Within ML-r2SCAN+U+rVV10, Na2ZrTiMnCl10 (P1) is found to have a conduction-band effective mass of 14.1 m₀.

Within ML-r²SCAN, LaPd3S4 (lanthanum palladium sulfide) (Pm-3n, no. 223) (remark: without LO-TO splitting) is found to have a highest phonon wavenumber at q = 0 (without LO–TO splitting) of 345 1/cm.

a Tl(0001)/N-terminated Ti3AlN(001) (antiperovskite structure) stack was studied in ML-r2SCAN+rVV10 (remark: this method failed a lab check), where its work of separation equals 1.23 J m-2.

Within ML-HSE06, ZnGaBi2SbTeS5 (R3m) is found to have a predicted band gap of 0.87 eV.

Fe3MoW2O9 (iron molybdenum tungsten oxide) (Pnma, no. 62) was studied in ML-r2SCAN+U, where its bulk modulus K equals 186 GPa.

Within ML-r2SCAN+rVV10 with HSE06 band edges, the body-centered cubic Na(110)/orthorhombic Cu2ZnSiS4(010) interface (remark: this method failed a lab check) is found to have an n-type Schottky barrier height of 0.53 eV.

Mg3NiB3 (Imm2) was studied in ML-r²SCAN, where its shear modulus equals 64 GPa.

Within ML-r2SCAN+rVV10, Cd(0001) on PbF2(110) (fluorite structure) (remark: this method failed a lab check) is found to have a work of separation of 0.37 J m-2.

Within ML-r2SCAN+rVV10, a-Ti0.54Ca0.46O1.54 (remark: a learned potential made the glass) is found to have an E of 92 GPa.

The Ni_Ge + Ge_Ni antisite pair in NiGe (nickel germanide) (P213, no. 198) (charge: 0) was studied in ML-r²SCAN, where its energy cost of swapping two nearby atoms equals 1.55 eV.

rhombohedral NaBiO3(0001) grown on trigonal Tm2O2S(01-11) was studied in ML-r2SCAN+rVV10 (remark: this method failed a lab check), where its work of separation equals 0.60 J m-2.

a film of B0.6Nd0.4O1.5 on GaN was studied in ML-r2SCAN with hybrid band edges (remark: a learned potential made the glass; this method failed a lab check; 4f levels left out), where its conduction band discontinuity (barrier for electrons) equals 2.89 eV.